Estimates, from a fitted model

The reference value for the ML-estimated band-gap energy of CrFe0.96B0.04Bi2O6 is 2.72 eV.
The reference value for the ML-estimated band-gap energy of KNd$_3$Se$_5$ is 2.12 eV.